Rough figures, taken from calculations and perturbed at random

approximate HSE06 gives a single N interstitial immediately neighbouring C substituting for Si in 4H-SiC (remark: C_Si–N_i(+1) can rearrange into a lower defect; the host may rearrange around C_Si–N_i(+1); C_Si–N_i can rearrange into a lower defect; N_i can rearrange into a lower defect) a binding energy of the complex formed via C_Si(0) + N_i(+1) → C_Si–N_i(+1) of 2.79 eV.
approximate HSE06 predicts that a vacancy of O next to a vacancy of O in litharge-type SnO has a neutral complex dissociation energy of 0.28 eV.
approximate HSE06 gives the F_O-N_O complex in monoclinic HfO2 (space group P21/c) (remark: F_O–N_O(+6) may not be converged; N_O(+5) may not be converged) an energy lowering upon pairing, F_O(+1) + N_O(+5) → F_O–N_O(+6) of -1.29 eV.
approximate HSE06 gives a single Zr atom replacing Ga and O at an interstitial site on neighbouring sites in β-Ga2O3 (space group C2/m) a complex binding energy, Zr_Ga(+1) + O_i(0) → Zr_Ga–O_i(+1) of -0.28 eV.